Machine-learning estimates for possibly hypothetical materials (not simulated directly).

ML-HSE06+SOC run on In0.125Al0.1875Ga0.6875N–InP heterointerface (substrate: Cd0.125Zn0.875O(0001)) (remark: this method failed a lab check) finished: barrier height for holes going from In0.125Al0.1875Ga0.6875N to InP = -0.51 eV
ML-HSE06+SOC run on In0.625Ga0.375P/In0.625Ga0.375As on InP(001) (remark: this method failed a lab check) finished: barrier height for holes going from In0.625Ga0.375P to In0.625Ga0.375As = -0.32 eV
ML-HSE06+SOC run on AlAsSb (Sb fraction 0.8125)–InAlAs (In fraction 0.0625) heterointerface (substrate: In0.75Al0.25As(001)) (remark: this method failed a lab check) finished: barrier height for holes going from AlAs0.1875Sb0.8125 to In0.0625Al0.9375As = 0.50 eV
ML-HSE06+SOC run on ZnSeTe (Te fraction 0.375)–CdSSe (Se fraction 0.875) heterointerface (substrate: InP(001)) (remark: this method failed a lab check) finished: barrier height for holes going from ZnSe0.625Te0.375 to CdS0.125Se0.875 = 0.45 eV
ML-HSE06+SOC run on In0.25Ga0.75As0.0625Sb0.9375/In0.1875Ga0.8125As on GaSb(001) (remark: this method failed a lab check) finished: barrier height for holes going from In0.25Ga0.75As0.0625Sb0.9375 to In0.1875Ga0.8125As = 0.33 eV
ML-HSE06+SOC run on Cd0.8125Mg0.1875S0.375Se0.625–Zn0.375Cd0.0625Mg0.5625Se0.8125Te0.1875 heterointerface (substrate: InP(110)) (remark: this method failed a lab check) finished: barrier height for holes going from Cd0.8125Mg0.1875S0.375Se0.625 to Zn0.375Cd0.0625Mg0.5625Se0.8125Te0.1875 = -0.18 eV
ML-HSE06+SOC run on Cd0.9375Mg0.0625Se0.5625Te0.4375/Hg0.5Mg0.5Se0.625Te0.375 on InAs(001) (remark: this method failed a lab check) finished: barrier height for holes going from Cd0.9375Mg0.0625Se0.5625Te0.4375 to Hg0.5Mg0.5Se0.625Te0.375 = 0.07 eV
ML-HSE06+SOC run on In0.125Ga0.875As0.4375Sb0.5625–GaAs heterointerface (substrate: GaAs(001)) (remark: this method failed a lab check) finished: barrier height for holes going from In0.125Ga0.875As0.4375Sb0.5625 to GaAs = 0.79 eV
ML-HSE06+SOC run on InGaN (In fraction 0.1875)–GaN heterointerface (substrate: AlN(0001)) (remark: this method failed a lab check) finished: barrier height for holes going from In0.1875Ga0.8125N to GaN = 0.29 eV
ML-HSE06+SOC run on GaAsSb (Sb fraction 0.625)–InAsP (P fraction 0.8125) heterointerface (substrate: GaAs(001)) (remark: this method failed a lab check) finished: barrier height for holes going from GaAs0.375Sb0.625 to InAs0.1875P0.8125 = 0.92 eV
ML-HSE06+SOC run on In0.75Ga0.25As0.8125P0.1875–In0.875Al0.125As0.375P0.625 heterointerface (substrate: In0.6875Al0.3125As(110)) (remark: this method failed a lab check) finished: barrier height for holes going from In0.75Ga0.25As0.8125P0.1875 to In0.875Al0.125As0.375P0.625 = 0.24 eV
ML-HSE06+SOC run on In0.125Ga0.875As0.5P0.5–AlAsP (P fraction 0.4375) heterointerface (substrate: GaAs(001)) (remark: this method failed a lab check) finished: barrier height for holes going from In0.125Ga0.875As0.5P0.5 to AlAs0.5625P0.4375 = 0.54 eV
ML-HSE06+SOC run on InGaAs (In fraction 0.75)–Al0.5Ga0.5As0.5625Sb0.4375 heterointerface (substrate: In0.75Al0.25As(001)) (remark: this method failed a lab check) finished: barrier height for holes going from In0.75Ga0.25As to Al0.5Ga0.5As0.5625Sb0.4375 = -0.16 eV
ML-HSE06+SOC run on InAlP (In fraction 0.8125)–AlAs heterointerface (substrate: Ge(110)) (remark: this method failed a lab check) finished: barrier height for holes going from In0.8125Al0.1875P to AlAs = 0.12 eV
ML-HSE06+SOC run on In0.375Al0.625As0.75P0.25/Zn0.8125Mg0.1875S0.75Te0.25 on GaAs0.5625Sb0.4375(001) (remark: this method failed a lab check) finished: barrier height for holes going from In0.375Al0.625As0.75P0.25 to Zn0.8125Mg0.1875S0.75Te0.25 = 0.35 eV
ML-HSE06+SOC run on Si–SiGe (Ge fraction 0.03125) heterointerface (substrate: Si0.5Ge0.5(001)) (remark: this method failed a lab check) finished: barrier height for holes going from Si to Si0.96875Ge0.03125 = -0.02 eV
ML-HSE06+SOC run on InP/Al0.25Ga0.75As0.5Sb0.5 on InP(001) (remark: this method failed a lab check) finished: barrier height for holes going from InP to Al0.25Ga0.75As0.5Sb0.5 = -0.72 eV
ML-HSE06+SOC run on Zn0.4375Cd0.5625Se/Cd0.9375Mg0.0625S0.0625Se0.9375 on Zn0.375Cd0.625Se(001) (remark: this method failed a lab check) finished: barrier height for holes going from Zn0.4375Cd0.5625Se to Cd0.9375Mg0.0625S0.0625Se0.9375 = 0.01 eV
ML-HSE06+SOC run on GaSb–InAlAs (In fraction 0.75) heterointerface (substrate: GaSb(110)) (remark: this method failed a lab check) finished: barrier height for holes going from GaSb to In0.75Al0.25As = 0.67 eV
ML-HSE06+SOC run on Hg0.375Cd0.125Mg0.5Te–Cd0.1875Mg0.8125Se0.1875Te0.8125 heterointerface (substrate: CdTe(001)) (remark: this method failed a lab check) finished: barrier height for holes going from Hg0.375Cd0.125Mg0.5Te to Cd0.1875Mg0.8125Se0.1875Te0.8125 = 0.42 eV
ML-HSE06+SOC run on InAs/Si0.09375Ge0.90625 on In0.5625Al0.4375P(001) (remark: this method failed a lab check) finished: barrier height for holes going from InAs to Si0.09375Ge0.90625 = -0.20 eV
ML-HSE06+SOC run on SiGe (Ge fraction 0.96875)–In0.4375Al0.4375Ga0.125P heterointerface (substrate: Si0.25Ge0.75(001)) (remark: this method failed a lab check) finished: barrier height for holes going from Si0.03125Ge0.96875 to In0.4375Al0.4375Ga0.125P = 1.28 eV
ML-HSE06+SOC run on Si/Si0.25Ge0.6875Sn0.0625 on Si0.75Ge0.25(001) (remark: this method failed a lab check) finished: barrier height for holes going from Si to Si0.25Ge0.6875Sn0.0625 = -0.82 eV
ML-HSE06+SOC run on InAlAs (In fraction 0.125)–In0.25Al0.75As0.1875P0.8125 heterointerface (substrate: GaAs(001)) (remark: this method failed a lab check) finished: barrier height for holes going from In0.125Al0.875As to In0.25Al0.75As0.1875P0.8125 = 0.33 eV
ML-HSE06+SOC run on GaPSb (Sb fraction 0.9375)–InAlP (In fraction 0.5625) heterointerface (substrate: GaSb(001)) (remark: this method failed a lab check) finished: barrier height for holes going from GaP0.0625Sb0.9375 to In0.5625Al0.4375P = 0.87 eV
ML-HSE06+SOC run on In0.375Ga0.625As0.8125Sb0.1875–InP heterointerface (substrate: InP(001)) (remark: this method failed a lab check) finished: barrier height for holes going from In0.375Ga0.625As0.8125Sb0.1875 to InP = 0.66 eV
ML-HSE06+SOC run on Zn0.875Cd0.0625Mg0.0625S–Al0.75Ga0.25As0.8125P0.1875 heterointerface (substrate: GaAs(001)) (remark: this method failed a lab check) finished: barrier height for holes going from Zn0.875Cd0.0625Mg0.0625S to Al0.75Ga0.25As0.8125P0.1875 = -1.07 eV
ML-HSE06+SOC run on AlPSb (Sb fraction 0.375)–SiGe (Ge fraction 0.71875) heterointerface (substrate: Si(001)) (remark: this method failed a lab check) finished: barrier height for holes going from AlP0.625Sb0.375 to Si0.28125Ge0.71875 = -0.38 eV
ML-HSE06+SOC run on InAlAs (In fraction 0.75)–GaAsP (P fraction 0.125) heterointerface (substrate: InP(001)) (remark: this method failed a lab check) finished: barrier height for holes going from In0.75Al0.25As to GaAs0.875P0.125 = -0.21 eV
ML-HSE06+SOC run on In0.1875Al0.125Ga0.6875As–AlAsP (P fraction 0.9375) heterointerface (substrate: InP0.875Sb0.125(001)) (remark: this method failed a lab check) finished: barrier height for holes going from In0.1875Al0.125Ga0.6875As to AlAs0.0625P0.9375 = 0.60 eV
ML-HSE06+SOC run on In0.9375Al0.0625As/ZnSe0.3125Te0.6875 on InAs(110) (remark: this method failed a lab check) finished: barrier height for holes going from In0.9375Al0.0625As to ZnSe0.3125Te0.6875 = 0.21 eV
ML-HSE06+SOC run on Zn0.5Cd0.5Se/Hg0.125Cd0.875S on GaSb(001) (remark: this method failed a lab check) finished: barrier height for holes going from Zn0.5Cd0.5Se to Hg0.125Cd0.875S = 0.38 eV